# A fitted model's guesses (not simulated directly)

Calculations on V3Rh2GaO12 (space group P-1, No. 2) with ML-r²SCAN+U yield a Young's modulus of 126 GPa.
Calculations on Mg4PdAl (space group I422) with ML-r2SCAN yield an elastic constant (C44) of 31.5 GPa.
Calculations on GaSc4C2N (space group I-4c2, No. 120) with ML-r2SCAN yield a reflectance (450 nm) of 36.8 %.
Calculations on LiSbGe2O6 (space group C2/c, No. 15) with ML-r²SCAN+U yield a bulk over shear modulus of 1.86.
With ML-r²SCAN shifted to the HSE06 gap, we obtain for BaGaSnH (space group P3m1) a refractive index at 589 nm (along c) of 3.77.
Calculations on BiAl2Y6 (space group Immm, No. 71) with ML-r2SCAN yield a volume of 28.9 Å³/atom.
With ML-r²SCAN+rVV10, we obtain for In2AuCuSe4 (space group I-42m, No. 121) a reflectance (633 nm) of 27.6 %.
Calculations on Au6Ag5Mg (space group Cmmm, No. 65) with ML-r2SCAN yield an interband ε2 (1.5 eV) of 4.24.
With ML-r²SCAN+U, we obtain for NiMgO3 (space group R-3, No. 148) (absolute temperature 300 K) a heat capacity weighted anharmonic linewidth percent of frequency of 0.65.
Calculations on TlV8Sn7TeMo7O48 (space group P42nm, No. 102) with ML-r²SCAN+U yield a net magnetic moment of 0.080 μB/atom.
With ML-r2SCAN, we obtain for Ga5Zn4Mn (space group P4/mmm, No. 123) a universal anisotropy index of 1.04.